Approximate values from a learned model.

Li$_{2}$CoVO$_{4}$ [P$\bar{3}$m1]; ML-r²SCAN+U; hydrostatic pressure coefficient of the energy gap -7 meV/GPa
Zr3TeO8 [Pca21]; ML-DFT (r2SCAN); hydrostatic pressure coefficient of the energy gap -11 meV/GPa
EuAcCrO$_{4}$ [I4mm]; ML-r²SCAN+U; hydrostatic pressure coefficient of the energy gap -10 meV/GPa
Ba$_{8}$Bi$_{4}$Zr$_{3}$O$_{24}$ [I4/mmm]; ML-DFT (r2SCAN); hydrostatic pressure coefficient of the energy gap 51 meV/GPa
CsAgMn$_{2}$Br$_{6}$ [C2/c]; ML-r²SCAN+U+rVV10; hydrostatic pressure coefficient of the energy gap -13 meV/GPa
MgSi$_{3}$SnB$_{2}$O$_{15}$ [Fdd2]; ML-DFT (r2SCAN); hydrostatic pressure coefficient of the energy gap 38 meV/GPa
ordered Mg$_{0.4}$Zn$_{0.6}$Se$_{0.2}$S$_{0.8}$ [Cmc2$_{1}$]; ML-DFT (r2SCAN); hydrostatic pressure coefficient of the energy gap 68 meV/GPa
C16H6CdP10 [P21/c]; ML-r²SCAN+rVV10; hydrostatic pressure coefficient of the energy gap -84 meV/GPa
Cs$_{3}$Nd$_{2}$I$_{9}$ [P31c]; ML-r²SCAN+rVV10 (remark: 4f levels left out); hydrostatic pressure coefficient of the energy gap -157 meV/GPa
EuGdO$_{3}$ [P$\bar{1}$]; ML-DFT (r2SCAN); hydrostatic pressure coefficient of the energy gap 4 meV/GPa
WMg$_{2}$RhO$_{6}$ [R3]; ML-DFT (r2SCAN); hydrostatic pressure coefficient of the energy gap 1 meV/GPa
Ca$_{2}$GeP$_{2}$ [P2$_{1}$/c]; ML-r²SCAN+rVV10; hydrostatic pressure coefficient of the energy gap -17 meV/GPa
K2CuVS4 [Cmc21]; ML-r²SCAN+rVV10; hydrostatic pressure coefficient of the energy gap -8 meV/GPa
LaGaF$_{6}$ [R$\bar{3}$]; ML-DFT (r2SCAN); hydrostatic pressure coefficient of the energy gap 76 meV/GPa
Zn$_{2}$MnO$_{3}$ [Pmma]; ML-r²SCAN+U; hydrostatic pressure coefficient of the energy gap 4 meV/GPa
C$_{14}$H$_{24}$CuPb$_{2}$O$_{10}$S$_{4}$ [P$\bar{1}$]; ML-r²SCAN+rVV10; hydrostatic pressure coefficient of the energy gap -12 meV/GPa
Sb$_{2}$MgS$_{4}$ [Fd$\bar{3}$m]; ML-DFT (r2SCAN); hydrostatic pressure coefficient of the energy gap -12 meV/GPa
Cs$_{4}$BHPt$_{2}$O$_{6}$ [Pm]; ML-DFT (r2SCAN); hydrostatic pressure coefficient of the energy gap 20 meV/GPa
NaCaVF6 [P42nm]; ML-r²SCAN+U; hydrostatic pressure coefficient of the energy gap -3 meV/GPa
C6H4Cl2BN2S [P21/m]; ML-r²SCAN+rVV10; hydrostatic pressure coefficient of the energy gap -73 meV/GPa
La$_{3}$Al$_{2}$P$_{3}$S$_{12}$ [Pna2$_{1}$]; ML-DFT (r2SCAN); hydrostatic pressure coefficient of the energy gap 6 meV/GPa
C$_{6}$H$_{12}$As$_{6}$O$_{10}$Zn [P$\bar{1}$]; ML-r²SCAN+rVV10; hydrostatic pressure coefficient of the energy gap -81 meV/GPa
C19H13CoNO5 [C2/c]; ML-r²SCAN+rVV10; hydrostatic pressure coefficient of the energy gap -30 meV/GPa
Pb$_{3}$Bi$_{2}$TeO$_{9}$ [P6$_{3}$cm]; ML-DFT (r2SCAN); hydrostatic pressure coefficient of the energy gap -22 meV/GPa
Na$_{2}$GeBrCl$_{3}$ [Cm]; ML-r²SCAN+rVV10; hydrostatic pressure coefficient of the energy gap -114 meV/GPa
ZrCoNi$_{3}$SnO$_{9}$ [P$\bar{1}$]; ML-r²SCAN+U; hydrostatic pressure coefficient of the energy gap -8 meV/GPa
BeZrN$_{2}$ [I$\bar{4}$2d]; ML-DFT (r2SCAN); hydrostatic pressure coefficient of the energy gap -11 meV/GPa
Ba$_{2}$MnSn$_{2}$O$_{8}$ [C2/m]; ML-r²SCAN+U; hydrostatic pressure coefficient of the energy gap 36 meV/GPa
Ca$_{3}$Mg$_{5}$Si$_{2}$Ge$_{6}$O$_{24}$ [F$\bar{4}$3m]; ML-DFT (r2SCAN); hydrostatic pressure coefficient of the energy gap 56 meV/GPa
YVSbO$_{6}$ [Cc]; ML-r²SCAN+U; hydrostatic pressure coefficient of the energy gap -7 meV/GPa
Li$_{3}$Ni$_{3}$TaO$_{7}$ [R3]; ML-DFT (r2SCAN); hydrostatic pressure coefficient of the energy gap -4 meV/GPa